Estimated by a model fitted to DFT

According to estimated HSE06, Al on B's site next to Si on As's site in cubic BAs in F-43m (remark: shallow levels aren't counted) has a trap depth E_c − E_t (0/−1) of 1.63 eV. At the ML-predicted HSE06 level, a Zn_{Si}-P_{Si} pair in 4H-SiC in P6_3mc (remark: shallow levels aren't counted) shows a trap depth E_c − E_t (+1/0) of 3.11 eV. At the ML-estimated HSE06 level, an Y_{Mg}-N_{O} pair in MgO (remark: shallow levels aren't counted) shows a trap depth E_c − E_t (+2/+1) of 6.04 eV. At the ML-HSE06 level, a C_{i}-Cl_{N} pair in AlN (remark: shallow levels aren't counted) shows a trap depth E_c − E_t (+4/+2) of 4.76 eV. At the ML-predicted HSE06 level, a Lu_{Al}-Cd_{Al} pair in α-Al2O3 (remark: shallow levels aren't counted) shows a trap depth E_c − E_t (+2/+1) of 8.02 eV. According to ML-predicted HSE06, Ta on B's site next to interstitial Li in BN in F-43m (remark: shallow levels aren't counted) has a trap depth E_c − E_t (+2/+1) of 2.76 eV. At the ML-predicted HSE06 level, a Ca_{Si}-C_{Si} pair in α-quartz SiO2 (remark: shallow levels aren't counted) shows a trap depth E_c − E_t (+2/+1) of 7.34 eV. According to ML-estimated HSE06, a Zr_{Ge}-C_{O} pair in argutite (GeO2) (remark: shallow levels aren't counted) has a trap depth E_c − E_t (+6/+4) of 2.95 eV. At the estimated HSE06 level, a N_{i}-Cr_{i} pair in monoclinic HfO2 in P2_1/c (remark: shallow levels aren't counted) shows a trap depth E_c − E_t (+4/+3) of 4.29 eV. At the ML-HSE06 level, C on N's site next to Te on N's site in wurtzite GaN in P63mc (remark: shallow levels aren't counted) shows a trap depth E_c − E_t (+2/+1) of 2.52 eV. At the ML-HSE06 level, a N_{i}-Se_{O} pair in cubic Sc2O3 in Ia-3 (remark: shallow levels aren't counted) shows a trap depth E_c − E_t (+1/−1) of 2.88 eV. At the ML-estimated HSE06 level, a Cu_{i}-P_{Hf} pair in HfZrO4 in Pc (an ordered alloy) (remark: shallow levels aren't counted) shows a trap depth E_c − E_t (+3/+2) of 3.42 eV. According to estimated HSE06, a F_{Si}-B_{Si} pair in zinc-blende SiGe in F-43m (an ordered alloy) (remark: shallow levels aren't counted) has a trap depth E_c − E_t (+2/+1) of 0.75 eV. According to ML-estimated HSE06, a C_{i}-O_{C} pair in cubic diamond (C) (remark: shallow levels aren't counted) has a trap depth E_c − E_t (−1/−2) of 0.17 eV. According to ML-HSE06, Ga on O's site next to interstitial C in rutile TiO2 in P42/mnm (remark: shallow levels aren't counted) has a trap depth E_c − E_t (+7/+5) of 1.51 eV. At the ML-predicted HSE06 level, a Si_{O}-Ni_{Zn} pair in ZnO (remark: shallow levels aren't counted) shows a trap depth E_c − E_t (+2/+1) of 1.44 eV.